ML estimates for real and hypothetical materials (not first-principles results).

an ML model of the study of adsorption in HSE06 (starting from r2SCAN's structures) run on HfMnNi5Pt2 [C2/m], (40-1) slab finished: adsorption energy of OH by HSE06 = -1.1 eV
ML-RPBE run on Sc2Co3Ga4 [Cmce], (010) surface finished: adsorption energy of NH2 by RPBE = -0.6 eV
an ML model of the study of adsorption in HSE06 (starting from r2SCAN's structures) run on As3LaMg2Zn [P6_3/mmc], (10-10) slab finished: adsorption energy of CO by HSE06 = -0.3 eV
ML-RPBE run on Cu3Si [Pmmn], (001) slab finished: adsorption energy of S by RPBE = -0.7 eV
ML-RPBE run on Sb5Sc6 [Amm2], (124) slab finished: adsorption energy of C by RPBE = 2.2 eV
ML-RPBE run on Ag2AlZn [P2_1/c], (11-1) slab finished: adsorption energy of CO by RPBE = -0.2 eV
an ML model of the study of adsorption in HSE06 (starting from r2SCAN's structures) run on Au3Pt [I4/mmm], (112) slab finished: adsorption energy of O by HSE06 = 2.3 eV
ML-RPBE run on CuHf9Mo4 [P6_3/mmc], (10-10) slab finished: adsorption energy of H by RPBE = -1.0 eV